A fitted model's guesses for materials that may not exist (not simulated directly)

ML-DFT-r2SCAN run on Sn2Sr4Te5S5 (P21212) finished: electronic permittivity = 8.6
ML-DFT-r2SCAN run on Ir5Mg2B2P (P4/mbm), Mg and Ir on each other's sites, charge: 0 finished: energy to exchange two nearby atoms = 2.50 eV
ML-DFT-r2SCAN run on Be2SeS (P-4m2), neutral Be-site vacancy, Be-rich finished: formation energy = 4.44 eV
ML-DFT-HSE06 run on CaBaTe2 (R-3m) finished: estimated band gap = 2.15 eV
ML-r2SCAN with HSE06 band edges run on ScRh/gallium nitride (10-10) (remark: this method failed a lab check) finished: electron barrier = 0.63 eV
ML-DFT-r2SCAN run on Ba2OsN4 (P21/m) finished: bulk modulus = 53 GPa
ML-DFT-r2SCAN run on PdZn on c-BN(110) finished: interface energy = 4.02 J/m²
ML-r2SCAN+U+rVV10 run on MnSbO5P (Pba2) finished: formation energy = -2.14 eV/atom
ML-r2SCAN+rVV10 with HSE06 band edges run on lanthanum oxide (0001) (P-3m1)/silica(10-10) (P3221) heterostructure finished: valence offset (film less substrate) = 1.64 eV
ML-r2SCAN+rVV10 with HSE06 band edges run on Pnma Cr3C(010) on F-43m AlSb(110) (remark: this method failed a lab check) finished: electron barrier = 0.87 eV
ML-r2SCAN+U run on Fe5Nd3O12 garnet finished: hole mass = 2.23 m_e
ML-DFT-r2SCAN run on a-HfO2 with a W3Si metal gate (remark: a learned potential made the glass; this method failed a lab check) finished: effective work function = 3.96 eV
ML-DFT-r2SCAN run on amorphous La37H38N25 at 2.247 g/cm³ (remark: a learned potential made the glass) finished: static dielectric constant = 19.0
ML-DFT-r2SCAN run on IrNdLa2O6 (Fm-3m) finished: formation energy = -2.85 eV/atom
ML-r2SCAN+rVV10 run on monolayer ZrNCl on VSe2 finished: unrelaxed work of separation = 0.24 J/m²
ML-DFT-r2SCAN run on ZrAg2C2 (C2/m) finished: phonon-limited resistivity at 300 K = 14.6 μΩ cm